Machine-learning estimates, not calculations

| Compound | Space group | System | Theory | Remark | Result |
|---|---|---|---|---|---|
| HfZrO4 | Pc | S on the O sublattice as a nearest neighbour of Al substituting for Hf, an ordered alloy | ML-HSE06 | shallow levels aren't counted | transition level above valence band (+3/+1) 2.13 eV |
| wurtzite ZnO | - | nearest-neighbour configuration of a single I atom replacing O and interstitial Fe | ML-estimated HSE06 | shallow levels aren't counted | transition level above valence band (+2/+1) 1.94 eV |
| wurtzite GaN | - | nearest-neighbor pair of Sn on the Ga site and substitutional Si on the N sublattice | ML-HSE06 | shallow levels aren't counted | ε(+4/+2) − E_V 0.01 eV |
| monoclinic HfO2 | - | Ca on Hf's site next to Li on Hf's site | ML-HSE06 | shallow levels aren't counted | -2/-3 level, VBM-referenced 1.68 eV |